Machine-learning estimates for known or invented materials (not first-principles results):

rhombohedral SbSc₅Te₄ (R3̄m) by ML-r²SCAN => predicted VBM–CBM gap 0.00 eV
Rb4NaCe3O8 (R-3m) by ML-r2SCAN+U => predicted VBM–CBM gap 0.00 eV